ML-DFT (r2SCAN) gives La3V2N6 in I4/mmm, no. 139 a bare plasma frequency ωpl of 2.6 eV.

ML-DFT (r2SCAN) predicts that In21Ge10Rh3 in I4/mcm, no. 140 has a bare plasma frequency ωpl of 2.7 eV.

ML-DFT (r2SCAN) gives Co4PdPt2Au in P-3 a bare plasma frequency ωpl of 5.4 eV.

ML-DFT (r2SCAN) predicts that La2AuZn in Fm-3m has a bare plasma frequency ωpl of 4.5 eV.

ML-DFT (r2SCAN) gives MgIn2Ga in P1, no. 1 a bare plasma frequency ωpl of 6.5 eV.

ML-DFT (r2SCAN) predicts that Cu5PtGa6 in Immm has a bare plasma frequency ωpl of 6.7 eV.

ML-DFT (r2SCAN) predicts that InFeAl2 in Pmm2, no. 25 has a bare plasma frequency ωpl of 3.0 eV.

ML-DFT (r2SCAN) gives V2RhAl in F-43m, no. 216 a bare plasma frequency ωpl of 2.7 eV.

ML-DFT (r2SCAN) gives SrTb2Ni13As9Rh in C2, no. 5 a bare plasma frequency ωpl of 2.3 eV.

ML-DFT (r2SCAN) gives KMg2AuIn in I4mm a bare plasma frequency ωpl of 5.3 eV.

ML-DFT (r2SCAN) gives Zr2RuAg in Amm2, no. 38 a bare plasma frequency ωpl of 3.6 eV.

ML-DFT (r2SCAN) predicts that Sc2Pd8Te in P4/mmm, no. 123 has a bare plasma frequency ωpl of 2.9 eV.

ML-DFT (r2SCAN) predicts that Zr3ZnInTePd8 in P1, no. 1 has a bare plasma frequency ωpl of 2.5 eV.

ML-DFT (r2SCAN) gives Ca3V in P4/mmm a bare plasma frequency ωpl of 2.5 eV.

ML-DFT (r2SCAN) predicts that Sc2VB6 in P6/mmm, no. 191 has a bare plasma frequency ωpl of 3.7 eV.

ML-DFT (r2SCAN) predicts that ordered Hf1.5Zr0.5Rh in P4/mmm, no. 123 has a bare plasma frequency ωpl of 4.1 eV.

ML-DFT (r2SCAN) gives LiHf3N4 in R-3m a bare plasma frequency ωpl of 3.8 eV.

ML-DFT (r2SCAN) gives Ti8Cu7Pt in P6/m a bare plasma frequency ωpl of 2.2 eV.

ML-DFT (r2SCAN) predicts that CaCoC in P4_2/mmc, no. 131 has a bare plasma frequency ωpl of 1.9 eV.

ML-DFT (r2SCAN) gives ZrNi2Al5 in I4/mmm, no. 139 a bare plasma frequency ωpl of 4.1 eV.

ML-DFT (r2SCAN) gives TiZnSc in Amm2, no. 38 a bare plasma frequency ωpl of 2.1 eV.

ML-r2SCAN+rVV10 predicts that TlAs in P-1 has a bare plasma frequency ωpl of 2.7 eV.

ML-r2SCAN+rVV10 gives LuVBi2 in P2_1/m, no. 11 a bare plasma frequency ωpl of 2.2 eV.

ML-DFT (r2SCAN) predicts that Ta4GeSiC2 in P-6m2, no. 187 has a bare plasma frequency ωpl of 4.6 eV.